Estimates from a network trained on simulations for known or invented materials:

| compound | functional | remark | Φ_m,eff [eV] |
|---|---|---|---|
| W3Ir on amorphous HfSiO4 with 7 O/nm² between them | ML-DFT (r2SCAN) | a learned potential made the glass; this method failed a lab check | 5.11 |